Values estimated by a neural network for possibly hypothetical materials (not first-principles results).

ML-r2SCAN with HSE06 band edges run on Ag4CdSi2S7 (Cc, no. 9), In_Cd defect, at the allowed chemical potentials that minimize its formation energy (remark: further charges may be stable) finished: defect formation energy of the +1 charge state for EF at the valence band edge = -0.79 eV
ML-r2SCAN+rVV10 with HSE06 band edges run on Be3MgTe4 (I-42m, no. 121), v_Be defect, at the allowed chemical potentials that minimize its formation energy (remark: further charges may be stable) finished: defect formation energy of the +1 charge state for EF at the valence band edge = 2.04 eV
ML-r2SCAN+rVV10 with HSE06 band edges run on Mg3CdTe4 (P-43m, no. 215), Pr_Cd defect, at the allowed chemical potentials that minimize its formation energy (remark: further charges may be stable) finished: defect formation energy of the +1 charge state for EF at the valence band edge = -0.11 eV
ML-r2SCAN with HSE06 band edges run on BaSm2PtO5 (P4/mbm, no. 127), La_Pt defect, at the allowed chemical potentials that minimize its formation energy (remark: further charges may be stable) finished: defect formation energy of the +1 charge state for EF at the valence band edge = 1.01 eV
ML-r2SCAN+rVV10 with HSE06 band edges run on ScSmSe3 (scandium samarium selenide) (P21/m), antisite selenium on the samarium sublattice, in the growth that favours it most (remark: further charges may be stable) finished: defect formation energy of the +1 charge state for EF at the valence band edge = 1.32 eV
ML-r2SCAN with HSE06 band edges run on BAsO4 (P3121), N on O's site, in the growth that favours it most (remark: further charges may be stable) finished: defect formation energy of the +1 charge state for EF at the valence band edge = 2.87 eV
ML-r2SCAN with HSE06 band edges run on BeSiAsP (Cc, no. 9), C_P defect, at the allowed chemical potentials that minimize its formation energy (remark: further charges may be stable) finished: defect formation energy of the +1 charge state for EF at the valence band edge = 3.20 eV
ML-r2SCAN with HSE06 band edges run on Ca2GeS4 (I4/mmm, no. 139), H_i defect, at the allowed chemical potentials that minimize its formation energy (remark: further charges may be stable) finished: defect formation energy of the +1 charge state for EF at the valence band edge = 0.01 eV
ML-r2SCAN+rVV10 with HSE06 band edges run on Ag2HgGeTe3S (Cm, no. 8), Sr_Ag defect, at the allowed chemical potentials that minimize its formation energy (remark: further charges may be stable) finished: defect formation energy of the +1 charge state for EF at the valence band edge = 1.22 eV
ML-r2SCAN+rVV10 with HSE06 band edges run on GeS2 (P21/c, no. 14), H_i defect, at the allowed chemical potentials that minimize its formation energy (remark: further charges may be stable) finished: defect formation energy of the +1 charge state for EF at the valence band edge = -0.43 eV
ML-r2SCAN+rVV10 with HSE06 band edges run on CdInPSe (R3m, no. 160), Zn_Cd defect, at the allowed chemical potentials that minimize its formation energy (remark: further charges may be stable) finished: defect formation energy of the +1 charge state for EF at the valence band edge = 0.61 eV
ML-r2SCAN with HSE06 band edges run on RbGaSiS4 (I-4, no. 82), F_S defect, at the allowed chemical potentials that minimize its formation energy (remark: further charges may be stable) finished: defect formation energy of the +1 charge state for EF at the valence band edge = -0.88 eV
ML-r2SCAN with HSE06 band edges run on Bi2Se3 (C2/m, no. 12), Co_Bi defect, at the allowed chemical potentials that minimize its formation energy (remark: further charges may be stable) finished: defect formation energy of the +1 charge state for EF at the valence band edge = 1.02 eV
ML-r2SCAN with HSE06 band edges run on ScTa3O9 (Pnma, no. 62), v_Sc defect, at the allowed chemical potentials that minimize its formation energy (remark: further charges may be stable) finished: defect formation energy of the +1 charge state for EF at the valence band edge = 4.42 eV
ML-r2SCAN+rVV10 with HSE06 band edges run on La10Se19 (P42/n), Br on Se's site, in the growth that favours it most (remark: further charges may be stable) finished: defect formation energy of the +1 charge state for EF at the valence band edge = -0.34 eV
ML-r2SCAN with HSE06 band edges run on GaN (P63mc, no. 186), Ga_N defect, at the allowed chemical potentials that minimize its formation energy (remark: further charges may be stable) finished: defect formation energy of the +1 charge state for EF at the valence band edge = 4.70 eV
ML-r2SCAN with HSE06 band edges run on CuZn2InSe4 (I-42m, no. 121), Cr_Zn defect, at the allowed chemical potentials that minimize its formation energy (remark: further charges may be stable) finished: defect formation energy of the +1 charge state for EF at the valence band edge = 0.50 eV
ML-r2SCAN with HSE06 band edges run on YAg3Se3 (P-31m, no. 162), v_Se defect, at the allowed chemical potentials that minimize its formation energy (remark: further charges may be stable) finished: defect formation energy of the +1 charge state for EF at the valence band edge = 1.74 eV
ML-r2SCAN with HSE06 band edges run on RbBa2S3 (R-3m), Au on S's site, in the growth that favours it most (remark: further charges may be stable) finished: defect formation energy of the +1 charge state for EF at the valence band edge = 0.43 eV
ML-r2SCAN+rVV10 with HSE06 band edges run on AuAlTe2 (Ibam, no. 72), I_Te defect, at the allowed chemical potentials that minimize its formation energy (remark: further charges may be stable) finished: defect formation energy of the +1 charge state for EF at the valence band edge = 0.49 eV
ML-r2SCAN with HSE06 band edges run on InGaP2 (Pmc21), interstitial In, in the growth that favours it most (remark: further charges may be stable) finished: defect formation energy of the +1 charge state for EF at the valence band edge = 2.18 eV
ML-r2SCAN+rVV10 with HSE06 band edges run on Cd3MgTe4 (P-43m, no. 215), Dy_Cd defect, at the allowed chemical potentials that minimize its formation energy (remark: further charges may be stable) finished: defect formation energy of the +1 charge state for EF at the valence band edge = 0.01 eV
ML-r2SCAN with HSE06 band edges run on Y2O3 (C2/m, no. 12), Cl_O defect, at the allowed chemical potentials that minimize its formation energy (remark: further charges may be stable) finished: defect formation energy of the +1 charge state for EF at the valence band edge = -2.76 eV
ML-r2SCAN+rVV10 with HSE06 band edges run on MgZnSe2 (P3m1, no. 156), vanadium at the Mg position, at the allowed chemical potentials that minimize its formation energy (remark: further charges may be stable) finished: defect formation energy of the +1 charge state for EF at the valence band edge = -0.51 eV
ML-r2SCAN+rVV10 with HSE06 band edges run on HgCd2Se3 (Cc, no. 9), H_i defect, at the allowed chemical potentials that minimize its formation energy (remark: further charges may be stable) finished: defect formation energy of the +1 charge state for EF at the valence band edge = 0.65 eV
ML-r2SCAN with HSE06 band edges run on Pb2ZrTiO6 (R3m, no. 160), Nb_Zr defect, at the allowed chemical potentials that minimize its formation energy (remark: further charges may be stable) finished: defect formation energy of the +1 charge state for EF at the valence band edge = -1.78 eV
ML-r2SCAN+rVV10 with HSE06 band edges run on CdS (Fm-3m, no. 225), N_S defect, at the allowed chemical potentials that minimize its formation energy (remark: further charges may be stable) finished: defect formation energy of the +1 charge state for EF at the valence band edge = 2.92 eV
ML-r2SCAN with HSE06 band edges run on Tb3CuZnSe7 (P63), Co on Cu's site, in the growth that favours it most (remark: further charges may be stable) finished: defect formation energy of the +1 charge state for EF at the valence band edge = -0.18 eV
ML-r2SCAN with HSE06 band edges run on CaY2O4 (Cmcm), La on Ca's site, in the growth that favours it most (remark: further charges may be stable) finished: defect formation energy of the +1 charge state for EF at the valence band edge = -4.24 eV
ML-r2SCAN+rVV10 with HSE06 band edges run on Al4SbAs3 (P-43m, no. 215), O_As defect, at the allowed chemical potentials that minimize its formation energy (remark: further charges may be stable) finished: defect formation energy of the +1 charge state for EF at the valence band edge = 2.08 eV
ML-r2SCAN with HSE06 band edges run on Fe7AuO12 (P-1, no. 2), v_Au defect, at the allowed chemical potentials that minimize its formation energy (remark: further charges may be stable) finished: defect formation energy of the +1 charge state for EF at the valence band edge = 2.38 eV
ML-r2SCAN with HSE06 band edges run on Ba8Al10O5(BO3)12 (P-1, no. 2), Y_Ba defect, at the allowed chemical potentials that minimize its formation energy (remark: further charges may be stable) finished: defect formation energy of the +1 charge state for EF at the valence band edge = -2.81 eV